Estimates, from a fitted model

For each compound: ML-estimated bandgap [eV]; ML-estimated bulk modulus [GPa]; ML-estimated Young's modulus [gigapascals]
K2AuI4.94V0.06O15 = 2.5 27 36.6
BiO₁.₉₅S₀.₀₅ = 2.8 73 73
Se₀.₇₅WS₁.₂₅ = 1.9 56 97
K₂Hg₃Ge₁.₉Sn₀.₁S₈ = 2.7 25 32.7
Lu₂GeO₅ = 5.5 110 148
CsNd0.9Pr0.1P4O12 (P21/c) = 7.2 47 64
Gd₂CCl₀.₉₄Br₁.₀₆ = 0.52 37 53
Cu₀.₈Mn₀.₂SbF₆ = 2.0 15 25.6
CrTaS₄ = 0.76 48 77
PtI₂C₄O₂ = 2.2 12 17.8
MgAs = 1.1 54 76
Rb₆Dy₂₁Se₃₄Cl = 1.8 42 56
HfS₀.₂Se₁.₈ = 1.2 37 60
RbSrSbS₄ (Pnma) = 2.5 21 28.3
YKOS = 4.5 65 97
Zr₀.₆Hf₀.₄Se₂ (P3̄m1) = 1.0 35 56